Estimates for ideal, clean interfaces

With surrogate r²SCAN+rVV10, we obtain for AlAs(100) (F-43m) deposited on PrOI(001) (P4/nmm) a work of separation (WoS) of 0.43 J m⁻².
With surrogate r²SCAN+rVV10, we obtain for Cu2SnTe3(010) (Imm2) deposited on Ni(110) (Fm-3m) a work of separation (WoS) of 2.48 J m⁻².
Calculations on Co2FeAl(111) (Fm-3m) deposited on Ti2InN(0001) (P63/mmc) with surrogate r²SCAN+rVV10 yield a work of separation (WoS) of 4.87 J m⁻².
With surrogate r²SCAN+rVV10, we obtain for Mo3Si(110) (Pm-3n) deposited on YZn(110) (Pm-3m) a work of separation (WoS) of 3.65 J m⁻².
With surrogate r²SCAN+rVV10, we obtain for Sr(001) on MoN(10−10) (δ-MoN structure) (remark: this method has passed no lab check, and failed one on pairs that react) an interfacial cleavage energy of 1.86 J m⁻².
Calculations on Pm-3n W(110) on P-3m1 CaMg2N2(10-11) with surrogate r²SCAN+rVV10 (remark: this method failed a lab check: work of separation) yield a work of separation (WoS) of 2.75 J m⁻².
With surrogate r²SCAN+rVV10, we obtain for Im-3m K(100) on Cmcm ScGe2(010) a work of separation (WoS) of 1.16 J m⁻².